amorphous Hf69La11Ta10Si10 oxide
functional: ML-r2SCAN with HSE06's shift
remark: a learned potential made the glass; this method failed a lab check
predicted Tauc gap energy ET: 5.26 eV

Sc3Ni7B2 (Cmmm)
functional: ML-r²SCAN
bulk modulus: 169 GPa

Zn2Al5P9 (I-4m2)
functional: ML-r²SCAN
predicted bandgap: 0.90 eV

Sr3In2Ge4 (C2/m, monoclinic)
functional: ML-r²SCAN
plasma frequency ωp: 1.43 eV